Formula	Symmetry	Case	Method	Remark	Result
Ti₆FeMo₃F₂	Pm	-	ML-r2SCAN meta-GGA	-	K0 150 GPa
AgCuCdSnS₄	I4̄	-	ML-r2SCANh	-	static dielectric constant κ 10.3
Fe₃Si₄	C2/m	neutral Si-site vacancy, Si-rich growth conditions	ML-r2SCAN meta-GGA	-	defect formation energy 1.77 eV
tetragonal Mg₂TiO₄	-	I substitutional on O, defect formation energy minimized over growth conditions	ML-r2SCAN with HSE06 band edges	further charges may be stable	defect formation enthalpy with the Fermi energy at midgap 0.95 eV
P63/mcm Zr5Ge3(0001) on I-42d AgGaTe2(101)	-	-	ML-r2SCAN+rVV10 with HSE06 band edges	this method failed a lab check	electron injection barrier 0.41 eV
ZrScN2	P63/mmc	(10-12) surface	ML-r2SCAN meta-GGA	-	surface energy 1.95 J/m²
Zr₅SbSe₄(1 1 1) surface	Cmmm	-	ML-r2SCAN+rVV10	-	electron work function 3.58 eV
HRhF6	R-3	(12-32) surface, from the bulk band edges	ML-HSE06 hybrid DFT	-	ionisation energy 10.32 eV
ZnAl₄S₇	Pmn2₁	-	ML-r2SCAN+rVV10	-	average electron effective mass 0.54 m_0
Mg2Be16Sn6Sb9P11	R3m	neutral Be vacancy, Be-rich	ML-r2SCAN meta-GGA	-	defect formation energy 1.25 eV
Ca₃ZnTe₄	P4̄3m	neutral Te-site vacancy, Te-rich growth conditions	ML-r2SCAN+rVV10	-	defect formation energy 3.61 eV
Sr₃SiO	P1̄	Sr diffusing interstitially, ion charge: 2, path: the easiest	ML-HSE06 on a learned potential's paths	-	migration energy 0.19 eV
Co in Ti at 900 K	-	-	ML-r2SCAN meta-GGA	-	segregation free energy at grain boundaries (ΔF_seg) -0.65 eV
Pt₃Cu₃Zn₂	Pmmm	-	ML-r2SCAN meta-GGA	-	Drude plasma energy ħΩ_p 5.83 eV
TaTiSb	P6̄2m	-	ML-r2SCAN meta-GGA	-	Drude plasma energy ħΩ_p 2.18 eV
HfO₂	Pbca	O vacancy hopping, ion charge: -2, path: the easiest	ML-r2SCAN on a learned potential's paths	-	migration energy 0.69 eV
GeHf₃Se₄	P4̄3m	-	ML-r2SCAN meta-GGA	-	Drude plasma energy ħΩ_p 1.77 eV
Y3PtSi	Fmmm	(102) surface	ML-r2SCAN meta-GGA	-	electron work function 3.26 eV
CaSb₁₀Te₆Se₁₀(112̄3) surface	R3̄m	-	ML-r2SCAN meta-GGA	-	surface energy 0.24 J/m²
monoclinic Y₂MoO₆ (100) on top of orthorhombic GdAlO₃ (100)	-	-	ML-r2SCAN+rVV10	this method failed a lab check	work of separation W_sep 1.60 J/m²
amorphous SiO₂–HfO₂ dielectric stack incorporating a layer of Al–Sn–O with cation fractions of 75% Al and 25% Sn	-	-	ML-r2SCAN meta-GGA	a learned potential made the glass; this method failed a lab check; the HfO2 is largely crystalline	ΔVT 0.088 V
melt-quenched amorphous (Ta₂O₅)₀.₄₀₈(WO₃)₀.₅₉₂	-	-	ML-r2SCAN with HSE06's shift	a learned potential made the glass; this method failed a lab check	estimated optical band gap (Tauc) 4.13 eV
Ni₂B on a 6H-SiC (0001) substrate	-	-	ML-r2SCAN with HSE06 band edges	this method failed a lab check	electron injection barrier 1.26 eV
junction between AlAsP (P content 12.5%) and SiSn (Sn content 6.25%), (110) orientation, at the in-plane lattice constant of Ge	-	-	ML-HSE06 + SOC	this method failed a lab check	Ec(Si₀.₉₃₇₅Sn₀.₀₆₂₅) - Ec(AlAs₀.₈₇₅P₀.₁₂₅) -0.32 eV